Calculated results with some random noise added

According to approximate r2SCAN, mobile interstitial Ga carrying total charge +1 in MoS2 (bulk 2H) (remark: r2SCAN's barrier changed by -0.12 eV from the smaller supercell to the larger, so it may not be converged in the cell's size) has a migration barrier (within the (0 0 1) plane) of 1.12 eV.
According to approximate HSE06, C substituting for N paired with a Zr atom occupying an Al site in wurtzite AlN has a defect-pair binding energy for C_N(+1) + Zr_Al(+1) + h⁺ → C_N–Zr_Al(+3) of 0.32 eV.
At the approximate HSE06 level, a complex of a Pt atom occupying a Si site and a C_i interstitial in c-Si (remark: Pt_Si–C_i can rearrange into a lower defect) shows a binding energy (positive if they attract) (Fermi level at the valence band's top) of 1.34 eV.
At the approximate HSE06 level, a Cl atom occupying a S site in 2H-WS2 (space group P63/mmc) (remark: at or just beyond a band edge in HSE06) shows a 0/-1 ionization level above the VBM of 1.62 eV.
According to approximate HSE06, interstitial O next to interstitial O in α-Al2O3 (remark: O_i–O_i(-4) may not be converged) has a binding energy with the Fermi level at the conduction band's bottom of 0.04 eV.
At the approximate HSE06 level, the 1NN complex of the H interstitial with As substituting for Ga in zinc-blende GaAs shows a transition level above valence band (+1/-1) of 1.06 eV.
According to approximate r2SCAN, interstitial tin diffusion in InGaZnO4 (space group P2/m) (ordered crystalline, charge +4) (remark: In r2SCAN a form with the displaced host atom further from the guest, or the host further rearranged, lies up to 0.9 eV below the lowest compact form) has a hopping barrier for long-range diffusion (along [0 1 0]) of 1.81 eV.
At the approximate HSE06 level, the Li_Be-V_Be complex in wurtzite BeO (remark: Li_Be–v_Be can rearrange into a lower defect) shows an energy released by the reaction Li_Be(-1) + v_Be(+1) → Li_Be–v_Be(0) of 0.18 eV.
According to approximate r2SCAN, Mo_i carrying total charge +5 in GeO2 (rutile, unpaired electrons: 1) (remark: r2SCAN's barrier changed by +0.49 eV from the smaller supercell to the larger, so it may not be converged in the cell's size) has a migration enthalpy (along [0 1 0]) of 2.23 eV.
At the approximate HSE06 level, a complex of silicon on the zirconium site and titanium in place of one zirconium atom in monoclinic ZrO2 (space group P21/c) (remark: some electrons of Si_Zr–Ti_Zr(-3) may be the host's own; some electrons of Si_Zr(-2) may be the host's own) shows a binding energy (positive if they attract) (Fermi level at the conduction band's bottom) of 0.09 eV.
According to approximate HSE06, a complex of one Ga atom in place of a host Hf atom and Al occupying one Zr site at nearest-neighbour separation in Hf0.5Zr0.5O2 in hafnia's polar orthorhombic form, with Hf and Zr in alternate (001) planes (remark: the host may rearrange around Al_Zr–Ga_Hf(0)) has a neutral complex dissociation energy of 0.6 eV.
According to approximate HSE06, Hf on La's site next to a vacancy of O in hexagonal La2O3 (remark: a level of Hf_La(0) may be missing) has a neutral complex dissociation energy of 0.07 eV.
At the approximate HSE06 level, Si substituting for In beside substitutional N on the O sublattice in bixbyite In2O3 (space group Ia-3) (remark: N_O–Si_In(+5) has rearranged away from the named sites; N_O–Si_In(+5) may not be converged; the host may rearrange around N_O–Si_In(+5); N_O(+5) may not be converged) shows a pair binding energy for a Fermi level at the host's own trapped hole's level of 0.21 eV.
According to approximate HSE06, migration of interstitial Zn in Ga2O3 (space group C2/m) (β-phase, charge +2) has an energy barrier for diffusion (excluding formation) (along [0 1 0]) of 0.23 eV.
According to approximate HSE06, one Mg atom in place of a host Hf atom and Al occupying one Hf site side by side in HfO2 (space group Pca21) has a binding energy for E_F pinned at mid-gap of -0.1 eV.
At the approximate r2SCAN level, Co_Ag + V_Ag complex in Ag (fcc) shows a hopping barrier for long-range diffusion (in all three dimensions) of 0.96 eV.
According to approximate HSE06, Al replacing a Si atom next to a H interstitial in orthorhombic Si2N2O has a thermodynamic +1/0 level above the valence band of -0.04 eV.
According to approximate HSE06, Ca migration by the interstitial mechanism in BN (space group P63/mmc) (hexagonal, charge +2) has a diffusion barrier (within the (0 0 1) plane) of 0.65 eV.
At the approximate HSE06 level, the Ge vacancy in SiGe, ordered as zinc blende (the real alloy is random) (remark: v_Ge(-2) can rearrange into a lower defect; v_Ge(-3) can rearrange into a lower defect) shows a ε(-2/-3) − E_V of 1.34 eV.
At the approximate HSE06 level, the La_Hf-H_i pair in HfSiO4 (space group I41/amd) shows a thermodynamic +1/0 level above the valence band of -0.01 eV.
According to approximate HSE06, C on Si's site next to S on O's site in α-quartz SiO2 (remark: C_Si–S_O can rearrange into a lower defect; the host may rearrange around C_Si–S_O(+2)) has a complex binding energy for total charge +2 of 1.71 eV.
At the approximate HSE06 level, the V_Ga defect with S occupying one P site as its nearest neighbour in zinc-blende GaP (space group F-43m) (remark: v_Ga can rearrange into a lower defect) shows a defect-pair binding energy for S_P(+1) + v_Ga(-2) → S_P–v_Ga(-1) of 1.23 eV.
According to approximate HSE06, Sc on Si's site next to Si on C's site in 4H-SiC has a reaction energy gain for Sc_Si(-1) + Si_C(0) → Sc_Si–Si_C(-1) of -0.54 eV.
At the approximate r2SCAN level, Ru migration by the vacancy mechanism in W (space group Im-3m) (bcc, on W's site, paired with a vacancy of W) shows a long-range migration barrier (in all three dimensions) of 1.92 eV.
According to approximate HSE06, a single Sn atom replacing C next to Be substituting for C in C (space group Fd-3m) has a thermodynamic charge transition level (+1/0) from the valence band of 0.43 eV.
At the approximate r2SCAN level, interstitial Ni atoms in the 0 charge state in WSe2 (bulk 2H) shows a migration energy (within the (0 0 1) plane) of 1.05 eV.
According to approximate HSE06, a complex of a Si atom occupying a Ga site and substitutional Sn on the In sublattice in In0.5Ga0.5As, with In and Ga in alternate (001) planes (the real alloy is mostly random) has a binding energy (positive if they attract) (between neutral defects) of -0.47 eV.
At the approximate HSE06 level, substitutional N on the O site with an interstitial H atom as its nearest neighbour in wurtzite ZnO shows a binding energy when E_F lies at the conduction band's bottom of 1.63 eV.
According to approximate HSE06, the nearest-neighbour configuration of Al occupying one Ga site and the Li-on-Ga substitution in wurtzite GaN has a +1/0 thermodynamic level (from VBM) of 0.09 eV.
According to approximate r2SCAN, Ti migration by the interstitial mechanism in ZrSiO4 (space group I41/amd) (zircon-type, charge +2, unpaired electrons: 2) has a rate-limiting migration barrier (along [0 0 1]) of 0.41 eV.
At the approximate HSE06 level, an O atom occupying a N site paired with Si at a N site in β-Si3N4 shows a Fermi-level-dependent binding energy at the valence band's top of -0.83 eV.
According to approximate HSE06, the V_Mg defect paired with substitutional Na on the Mg site at nearest-neighbour distance in rock-salt MgO has a binding energy (positive if they attract) (Na_Mg(0) + v_Mg(+1) → Na_Mg–v_Mg(+1)) of 1.04 eV.